Surrogate-model predictions

[estimated hybrid DFT (HSE06)] 4H-SiC, As substituting for Si next to a Co interstitial (remark: shallow levels aren't counted): transition level above valence band (+2/+1) = 1.86 eV
[estimated hybrid DFT (HSE06)] θ-Al2O3, Ca substituting for Al next to Na substituting for Al (remark: shallow levels aren't counted): transition level above valence band (0/-1) = 1.23 eV
[ML-hybrid DFT (HSE06)] monoclinic HfO2, I substituting for O next to W substituting for Hf (remark: shallow levels aren't counted): transition level above valence band (+7/+5) = 0.12 eV